In place of calculations or measurements, all entries below give a machine-learned model's estimate of what the named method would yield. Some random noise has been added.

Modelling a single Sn atom replacing Sc with one Te atom in place of a host O atom as its nearest neighbour in bixbyite Sc2O3 (remark: all defects neutral) with ML-HSE06, one finds that the pairwise binding energy is 0.0 eV.
Here the neutral binding energy (referenced to the two isolated neutral defects, positive if pairing is favoured) for a complex of one Ti atom in an interstitial position and one Y atom in place of a host Al atom at nearest-neighbour separation in θ-Al2O3 is given by ML-HSE06 as 0.63 eV.
If ML-r2SCAN is used for the Rh(111)/X1 oxyorthosilicate-type La2SiO5(100) interface with B at 9.5 atoms per nm² (remark: not checked against measurements), the resulting relaxed film-substrate work of separation is 1.75 J/m2.
Density functional theory with ML-r2SCAN puts the best-site segregation energy for substitutional In at the buried interface of Hf-covered Si(110) (remark: an idealized interface) at -1.38 eV.
The short answer is that the ML-HSE06 binding energy (drop in energy from two distant neutral defects to one neutral pair) for a single Sb atom replacing O and Si at a site normally held by Y in adjacent positions in the bixbyite Y2O3 lattice is 5.0 eV.
The ML-HSE06 value of the neutral binding energy (referenced to the two isolated neutral defects, positive if pairing is favoured) for Sr at a site normally held by Si as a nearest neighbour of substitutional Sn on the Ge site in SiGe, ordered as zinc blende (the real alloy is random) is 0.3 eV.
Based on ML-r2SCAN+rVV10, the interfacial work of separation (both surfaces relaxed, impurity retained by the one that binds it more strongly) for a layer of Al(111) on a substrate of wurtzite-type AlN(10-10) with 11.3 B atoms per square nanometre sandwiched between them (remark: this method failed its lab check) is estimated at 2.9 J/m².
With ML-r2SCAN, the segregation energy (negative when the best interface site is more stable than a site inside the semiconductor) for a single As atom replacing Si where AuAl2 meets Si(001) (remark: an idealized interface) is -1.3 eV.
The relaxed work of separation (impurity left on the energetically preferred surface) obtained with ML-r2SCAN+rVV10 for W(110) bonded to Si-ended Ti3SiC2(0001) (312 MAX structure) with a sheet density of 7.4e14 Cl atoms per cm² in between (remark: this method has passed no lab check, and failed one on pairs that react) is 0.4 J/m².
